ML-DFT-r2SCAN predicts that half-Heusler ZrRhSb has a maximum longitudinal piezoelectric strain coefficient of 2.0 pC/N. ML-DFT-r2SCAN predicts that Sr2RuO5 (I4mm) has a maximum longitudinal piezoelectric strain coefficient of 18.3 pC/N. ML-DFT-r2SCAN gives rhombohedral Zn9Cd5Ni6S20 (R3) a maximum longitudinal piezoelectric strain coefficient of 3.7 pC/N. ML-DFT-r2SCAN gives tetragonal LaBiP2O8 (I-4m2) a maximum longitudinal piezoelectric strain coefficient of 10.1 pC/N. ML-DFT-r2SCAN predicts that tetragonal AgSnRhO4 (I-4) has a maximum longitudinal piezoelectric strain coefficient of 5.5 pC/N. ML-r2SCAN+rVV10 and r2SCAN predicts that orthorhombic V2SeO6 (P21212) has a maximum longitudinal piezoelectric strain coefficient of 4.0 pC/N. ML-r2SCAN+rVV10 and r2SCAN gives monoclinic PbH5C2VO3 (Cc) a maximum longitudinal piezoelectric strain coefficient of 22.1 pC/N. ML-r2SCAN+rVV10 and r2SCAN predicts that orthorhombic PGaBaS (I212121) has a maximum longitudinal piezoelectric strain coefficient of 4.6 pC/N. ML-r2SCAN+rVV10 and r2SCAN gives orthorhombic SrCaZnP2 (Cmc21) a maximum longitudinal piezoelectric strain coefficient of 31.2 pC/N. ML-DFT-r2SCAN gives monoclinic NaBiNiWO6 (Pc) a maximum longitudinal piezoelectric strain coefficient of 8.3 pC/N. ML-r2SCAN+rVV10 and r2SCAN gives monoclinic LiCuIn2Te4 (Pc) a maximum longitudinal piezoelectric strain coefficient of 2.1 pC/N. ML-r2SCAN+rVV10 and r2SCAN gives orthorhombic Al5As3S3 (Pna21) a maximum longitudinal piezoelectric strain coefficient of 3.0 pC/N. ML-r2SCAN+rVV10 and r2SCAN gives rhombohedral GeP2S6 (R3) a maximum longitudinal piezoelectric strain coefficient of 3.8 pC/N. ML-r2SCAN+U and HSE06 predicts that rhombohedral CuIn2SnO6 (R3) has a maximum longitudinal piezoelectric strain coefficient of 7.9 pC/N. ML-DFT-r2SCAN gives rhombohedral KVO3 (R3c) a maximum longitudinal piezoelectric strain coefficient of 69.6 pC/N. ML-r2SCAN+rVV10 and r2SCAN predicts that RbLaSiS4 (P21) has a maximum longitudinal piezoelectric strain coefficient of 13.4 pC/N.